Predictions of a model fitted to DFT.

Compound	Space group	Theory	Result
cubic AsLaMgSe	#203	ML-r²SCAN	formation energy -1.57 eV per atom
rhombohedral La3ScSe6	#148	ML-r²SCAN+rVV10	mean electron effective mass 3.6 electron masses